Surrogate-model predictions

When Y on Ga's site next to interstitial O in β-Ga2O3 is calculated with ML-estimated HSE06 (remark: shallow levels aren't counted), the depth of the +1/0 level below the CBM is 2.77 eV.
When the nearest-neighbour configuration of Ba occupying one Al site and substitutional As on the O site in theta-Al2O3 is calculated with ML-estimated HSE06 (remark: shallow levels aren't counted), the +2/0 level below the conduction band minimum is 4.27 eV.
We ran estimated HSE06 on Sc on Hf's site next to interstitial N in HfO2 (Pca21) (remark: shallow levels aren't counted) and found that its 0/-1 level below the conduction band minimum is 3.25 eV.
When boron in place of one silicon atom next to molybdenum on the silicon site in silicon is calculated with ML-predicted HSE06 (remark: shallow levels aren't counted), the +1/0 thermodynamic level below the CBM is 0.29 eV.